compound; functional; remark; unrelaxed work of adhesion [J/m2]
Cd3Ga on amorphous SiO2; ML-r2SCAN; a learned potential made the glass; 0.10
Cu3Au/a-Al2O3; ML-r2SCAN; a learned potential made the glass; 0.94